Estimates, from a fitted model

For each compound: ML-estimated melting point [K]; ML-estimated formation enthalpy [eV per atom]; ML-estimated Debye temperature [kelvins]; ML-estimated Youngs modulus [gigapascals]; ML-estimated Hill shear modulus [gigapascals]
Ca5Au2O8 = 1891 -2.33 383 138 55
Cs2Rb4GaAs3 = 904 -0.56 138 19.7 7.7
Nd2Mn2O7 (space group Fd-3m, no. 227) = 2012 -2.88 529 234 90
SbI5 = 424 -0.17 98.6 13.3 5.2
AlO = 1923 -2.82 656 171 66
Ba2Eu3Hg2 = 975 -0.43 121 25.6 10
Ca2Tb3CdAs5 = 1770 -1.32 264 91 38
Mn3Cl (space group Pm-3n, no. 223) = 1269 -0.49 332 96 37